crystal	symmetry	case	theory	remark	result
RhPtLiO4	R-3	-	ML-DFT (r2SCAN)	-	mh* 5 m_0
ordered Hg0.5Mg0.5S(112) surface	P-4m2	-	ML-DFT (r2SCAN)	-	γ_surf 0.5 J m⁻²
Tl3PO4	P-3m1	-	ML-DFT (r2SCAN)	-	ε∞ (r2SCAN) 4.4
crystalline AlOs on amorphous Al2O3	-	-	ML-DFT (r2SCAN)	a learned potential made the glass; this method failed a lab check	effective metal work function 4.4 eV
Ir(001)/KMgF3(110)	-	-	ML-r2SCAN+rVV10	this method failed a lab check	interfacial work of separation 0.7 J m⁻²
YNbTe2Se2	P3m1	-	ML-hybrid DFT (HSE06)	-	predicted electronic band gap 0.0 eV
Pd3Ir3Sc2S8	Amm2	-	ML-DFT (r2SCAN)	-	bulk resistivity at room temperature 129 uOhm cm
Hf3CoLi6O10	P1	-	ML-r2SCAN+U	-	mh* 14 m_0
amorphous Te74Sn20In6	-	-	ML-r2SCAN with HSE06's shift	a learned potential made the glass; this method failed a lab check	predicted Tauc bandgap Eg 0.3 eV
Ti12Ta4Sc4Te15N5(101) surface	Cm	-	an ML model of the study of adsorption in HSE06+D4 (starting from r2SCAN's structures)	-	NH3 adsorption energy (HSE06+D4) -1.5 eV
V5Nb3Ta2O25	C2/c	-	ML-DD-RSH-CAM with spin-orbit coupling	-	predicted electronic band gap 4.5 eV
Na2FeSO4Br3	P-1	-	ML-r2SCAN+U and HSE06	-	low-frequency dielectric constant 7
CdZn2BeTe4	Pmc21	(010) surface	ML-DFT (r2SCAN)	-	valence band maximum below the vacuum level 5.4 eV
Ir5In9Al2TbSr6	P4/nmm	-	ML-DFT (r2SCAN)	-	bulk resistivity at room temperature 52 uOhm cm
amorphous Y2O3-SiO2-Sc2O3-Al2O3 (molar ratio 34.8:58.2:3.5:3.5)	-	-	ML-hybrid DFT (HSE06)	a learned potential made the glass	predicted Eg including tail states 5.6 eV
Pt(111)/MgSiN2(100)	-	-	ML-r2SCAN+rVV10	this method failed a lab check	interfacial work of separation 2.6 J m⁻²
SiO2/HfO2 (amorphous, oxide dipole layer with Ce/Tl = 75/25)	-	-	ML-DFT (r2SCAN)	a learned potential made the glass; this method failed a lab check; the HfO2 is largely crystalline	ΔVt -0.57 V
largely disordered Au3Cd/amorphous ZrO2 gate stack, with 2 interfacial O atoms per nm²	-	-	ML-DFT (r2SCAN)	a learned potential made the glass	ideal work of separation with unrelaxed surfaces 2.2 J m⁻²
Pu3UNa4S8(01-15) surface	R-3m	-	ML-DFT (r2SCAN)	-	γ_surf 0.6 J m⁻²
RuOF2	Immm	-	ML-r2SCAN+rVV10 and HSE06	-	electronic dielectric constant 13
Bi6Ni3Co2Ba9O24	P3m1	-	ML-r2SCAN0	-	electronic dielectric constant 4.5
Al2Ru3Sc2	C2/m	-	ML-DFT (r2SCAN)	-	modulus of rigidity 61 GPa
Hf3Sn7O20	C2	-	ML-hybrid DFT (HSE06)	-	electronic dielectric constant 4.0
amorphous Si94Ti6 oxynitride with 24% N	-	-	ML-DFT (r2SCAN)	a learned potential made the glass	predicted Eg including tail states 2.3 eV
NaClO2·3H2O	P-1	-	ML-r2SCAN+rVV10	-	predicted electronic band gap 3.5 eV
GaCoAsO6	P-31c	absolute temperature 300 K	ML-r2SCAN+U	-	monoisotopic lattice thermal conductivity 12 W/m-K
CuAl2(101) (I4/mcm)/AgBr(100) (Fm-3m)	-	-	ML-r2SCAN+rVV10 with HSE06 band edges	this method failed a lab check	Schottky barrier height for electrons 0.8 eV
MoNbGaO7	Pna21	-	ML-r2SCAN+rVV10, without spin-orbit coupling, averaged at 300 K, over all directions	-	mean hole effective mass mh* 5 m_0
MoPdF6	R-3	-	ML-hybrid DFT (HSE06)	-	predicted electronic band gap 2.0 eV
GaZn3Rh3	Cmmm	-	ML-hybrid DFT (HSE06)	-	predicted electronic band gap 0.0 eV
In5Ba2P5	Pnma	oxygen replacing phosphorus	ML-r2SCAN+rVV10 with HSE06 band edges	further charges may be stable	ε(-1/0) − Ev 0.5 eV
DyTlS2(0001) surface	R-3m	-	ML-DFT (r2SCAN)	4f levels left out	valence band maximum below the vacuum level 4.5 eV